Rough figures, taken from calculations and perturbed at random.

Based on approximate r2SCAN+rVV10 with HSE06 band edges, the valence band offset ΔE<sub>v</sub> (positive if lower in the substrate) for a CdSnP<sub>2</sub>(110) [I-42d]/KMgH<sub>3</sub>(110) [Pm-3m] junction is estimated at about 2.3 eV.
The value we adopt for the approximate r²SCAN E<sub>m</sub> (3D) of migration of the K interstitial in cuprite cuprous oxide (1+ charge state) is about 0.1 eV.
In the case of Ca on the Ga site next to Cl on the O site (Ca<sub>Ga</sub>–Cl<sub>O</sub>) in beta-gallium oxide (C2/m), the association energy (isolated defects minus complex) for Ca<sub>Ga</sub>′ + Cl<sub>O</sub><sup>•</sup> → (Ca<sub>Ga</sub>–Cl<sub>O</sub>)<sup>×</sup> from approximate HSE06 is about 0.9 eV.
If approximate HSE06 is used for Ca on the Hf site next to Zr on the Hf site (Ca<sub>Hf</sub>–Zr<sub>Hf</sub>) in m-hafnium oxide (remark: the host may rearrange around Ca_Hf–Zr_Hf(0); the host may rearrange around Ca_Hf(0)), the resulting association energy (isolated defects minus complex) for neutral pair from neutral constituents is about -0.4 eV.
According to approximate HSE06 + SOC, the valence band offset ΔE<sub>v</sub> (positive if lower in the second layer) for In0.6875Ga0.3125As/In0.75Ga0.25As0.8125P0.1875 on InP(001) equals -0.17 eV.
Note on monolayer W<sub>0.75</sub>Mo<sub>0.25</sub>Te<sub>2</sub> stacked on monolayer WTeSe (remark: this method failed a lab check: barrier for holes): valence band offset ΔE<sub>v</sub> (positive if lower in the top layer) with approximate r2SCAN+rVV10 with HSE06 band edges is about -0.58 eV.
For a system consisting of monolayer Bi<sub>2</sub>Se<sub>3</sub> stacked on monolayer GaS (remark: this method failed a lab check: barrier for holes), the approximate r2SCAN+rVV10 with HSE06 band edges valence band offset ΔE<sub>v</sub> (positive if lower in the top layer) is -0.38 eV.
Turning to monolayer WTeS stacked on monolayer MoSTe, the approximate r2SCAN+rVV10 with HSE06 band edges conduction band offset ΔE<sub>c</sub> (positive if lower in the bottom layer) amounts to -1.15 eV.
Property: W<sub>ad</sub> (unrelaxed); system: ML MoSSe (S side down) in contact with As(0001); approximate r2SCAN+rVV10 value: about 0.13 J/m^2.
Property: Q<sub>d</sub>; system: Al migration by the vacancy mechanism in Ti (P63/mmc, hcp, on Ti's site, paired with a vacancy of Ti); approximate r²SCAN value: 2.86 eV.
Q: What is the approximate r²SCAN interface segregation energy with respect to a bulk-like site in In<sub>0.5</sub>Ga<sub>0.5</sub>As for a substitutional S impurity (As or P site) at the In<sub>0.5</sub>Ga<sub>0.5</sub>As/InP(001) interface (at a coverage of 0.72 × 10¹⁴ atoms cm⁻²)? A: about -0.09 eV.
Our approximate r²SCAN estimate of the lowest site segregation energy ΔE<sub>seg</sub> for phosphorus in tungsten at 900 K is -3.1 eV.
In approximate r²SCAN, the E<sub>b</sub>(sol–vac) (attraction positive) associated with the Ta–vacancy pair moving on the Ir sublattice in fcc iridium is -0.1 eV.
Question: For the Cu–vacancy pair moving on the Nb sublattice in bcc niobium, what is the E<sub>b</sub>(sol–vac) (attraction positive) in approximate r²SCAN? Answer: 0.39 eV.
